Machine-learning estimates, not calculations

Calculations on cubic FeNi$_{3}$(100) on a stannite Ag$_{2}$ZnSnS$_{4}$(001) substrate with ML-estimated r2SCAN+rVV10 (remark: this method failed a lab check: work of separation) yield a separation work of 2.79 J/m². Calculations on rutile IrO$_{2}$(110) on a hexagonal Ta$_{2}$GaC(0001) substrate with ML-estimated r2SCAN+rVV10 yield a separation work of 4.97 J/m². With ML-estimated r2SCAN+rVV10, we obtain for tetragonal BaWO$_{4}$(112) on a rhombohedral RbSmO$_{2}$(10$\bar{1}$4) substrate a separation work of 0.75 J/m². Calculations on oP$_{10}$-CrB$_{4}$(100) on a cubic RuAl(110) substrate with ML-estimated r2SCAN+rVV10 yield a separation work of 4.73 J/m². With ML-estimated r2SCAN+rVV10, we obtain for tetragonal WSi$_{2}$(101) on a tetragonal TiSb$_{2}$(101) substrate a separation work of 2.1 J/m². Calculations on cubic ErSb(100) on an orthorhombic BeSiN$_{2}$(010) substrate with ML-estimated r2SCAN+rVV10 (remark: this method failed a lab check: work of separation) yield a separation work of 1.14 J/m². With ML-estimated r2SCAN+rVV10, we obtain for P6222 NbGe2(0001) on R-3m PtCoO2(0001) a separation work of 5.66 J/m². Calculations on fcc Ag(110) on a L21 Co$_{2}$FeAl(111) substrate with ML-estimated r2SCAN+rVV10 yield a separation work of 2.72 J/m². Calculations on monoclinic CuAl(001) on a cubic Li$_{2}$S(111) substrate with ML-estimated r2SCAN+rVV10 (remark: this method failed a lab check: work of separation) yield a separation work of 0.9 J/m². With ML-estimated r2SCAN+rVV10, we obtain for hexagonal ScB$_{2}$(0001) on a trigonal GeO$_{2}$(10$\bar{1}$0) substrate (remark: this method failed a lab check: work of separation) a separation work of 4.59 J/m². With ML-estimated r2SCAN+rVV10, we obtain for Ag(001) on TaN-ended TaN(11−21) (ε-TaN structure) (remark: this method has passed no lab check, and failed one on pairs that react) an ideal work of separation (W$_{sep}$) of 2 J/m². With ML-estimated r2SCAN+rVV10, we obtain for monoclinic Hf$_{2}$Te(001) on a cubic LuRh$_{2}$(110) substrate a separation work of 2.38 J/m². With ML-estimated r2SCAN+rVV10, we obtain for P63/mmc V2AlC(0001) on P63/mmc Li3As(0001) (remark: this method failed a lab check: work of separation) a separation work of 1.76 J/m². With ML-estimated r2SCAN+rVV10, we obtain for tetragonal ZrS(001) on a tetragonal Ba$_{2}$SnO$_{4}$(001) substrate (remark: this method failed a lab check: work of separation) a separation work of 0.41 J/m². Calculations on Fd-3m ZrMo2(100) on I-4 Cu2ZnSnS4(100) with ML-estimated r2SCAN+rVV10 (remark: this method failed a lab check: work of separation) yield a separation work of 3.76 J/m². With ML-estimated r2SCAN+rVV10, we obtain for the Zr(0001)/spinel-structured MgAl$_{2}$O$_{4}$(001) interface (remark: this method failed a lab check: a work of adhesion's change between two substrates) an ideal work of separation (W$_{sep}$) of 1.39 J/m². Calculations on C2/m Hf2Te(001) on Fm-3m HgF2(110) with ML-estimated r2SCAN+rVV10 (remark: this method failed a lab check: work of separation) yield a separation work of 2.23 J/m². Calculations on B2 VTc(110) on a cubic Li$_{2}$Se(110) substrate with ML-estimated r2SCAN+rVV10 (remark: this method failed a lab check: work of separation) yield a separation work of 1.56 J/m². Calculations on Pm-3n Nb3Au(110) on Fd-3m LuRh2(110) with ML-estimated r2SCAN+rVV10 yield a separation work of 5.45 J/m². With ML-estimated r2SCAN+rVV10, we obtain for rock-salt MgO(100) on a tetragonal FeGa$_{3}$(101) substrate a separation work of 0.64 J/m². Calculations on P6/mmm LaZn5(0001) on F-43m InSb(111)A with ML-estimated r2SCAN+rVV10 (remark: this method failed a lab check: work of separation) yield a separation work of 1.43 J/m². With ML-estimated r2SCAN+rVV10, we obtain for rhombohedral Ti$_{8}$C$_{5}$(01$\bar{1}$5) on a hexagonal WB$_{2}$(0001) substrate a separation work of 4.4 J/m². With ML-estimated r2SCAN+rVV10, we obtain for orthorhombic Ni$_{3}$B(010) on a fcc Cu(110) substrate a separation work of 4.13 J/m². With ML-estimated r2SCAN+rVV10, we obtain for orthorhombic Sb$_{2}$S$_{3}$(100) on a rhombohedral SnSb$_{2}$Te$_{4}$(0001) substrate a separation work of 0.21 J/m². Calculations on C15 YRh$_{2}$(110) on a tetragonal CrO$_{2}$(101) substrate with ML-estimated r2SCAN+rVV10 yield a separation work of 3.43 J/m². Calculations on hexagonal Hf$_{5}$Al$_{3}$N(10$\bar{1}$1) on a tetragonal Ta$_{2}$Si(101) substrate with ML-estimated r2SCAN+rVV10 yield a separation work of 4.15 J/m². Calculations on orthorhombic TiSi(210) on a fcc Pb(100) substrate with ML-estimated r2SCAN+rVV10 yield a separation work of 1.26 J/m². With ML-estimated r2SCAN+rVV10, we obtain for hexagonal BN(0001) on a matlockite-type PbBrF(001) substrate a separation work of 0.26 J/m². With ML-estimated r2SCAN+rVV10, we obtain for hexagonal Nb$_{2}$AlC(10$\bar{1}$0) on a fcc Th(111) substrate a separation work of 2.45 J/m². Calculations on C40 NbGe$_{2}$(10$\bar{1}$0) on a tetragonal CuGaSe$_{2}$(101) substrate with ML-estimated r2SCAN+rVV10 (remark: this method failed a lab check: work of separation) yield a separation work of 1.31 J/m². With ML-estimated r2SCAN+rVV10, we obtain for bcc W(110) on a rhombohedral AgScO$_{2}$(01$\bar{1}$2) substrate (remark: this method failed a lab check: work of separation) a separation work of 2.42 J/m². Calculations on Pm-3m TmMg(110) on I4/mcm Mo2B(001) with ML-estimated r2SCAN+rVV10 yield a separation work of 3.48 J/m².